Approximate values: calculated results with some random noise added.

The electron barrier obtained with approximate r2SCAN with HSE06 band edges for ScZn on InP(001) (remark: this method failed its lab check) is 0.39 eV.
Q: What is the approximate r2SCAN unrelaxed work of separation for amorphous Al2O3 with a largely disordered AlPt overlayer, with 4.5 O/nm² at the interface (remark: a learned potential made the glass)? A: 2.90 J/m².
Q: What is the approximate r2SCAN+rVV10 with HSE06 band edges electron barrier from the lower sheet into the upper for 1L-arsenene/1L-WSTe? A: about -0.27 eV.
For the lowest energy found relative to the nearest pair (charge +1, 3.61 Å apart) of O on C's site next to Sc on Si's site in 4H-SiC (P63mc), approximate r2SCAN yields about 1.5 eV.
Approximate HSE06 | In on Hf's site next to Si on Hf's site in monoclinic HfO2 (P21/c) | transition level above valence band (0/-1) | about 1.12 eV
In the case of a complex of a fluorine atom occupying an oxygen lattice site and a scandium atom occupying a zirconium lattice site in monoclinic zirconium(IV) oxide (#14), the lowest energy found relative to the nearest pair (charge 0, 3.75 Å apart) from approximate r2SCAN is about 0.11 eV.
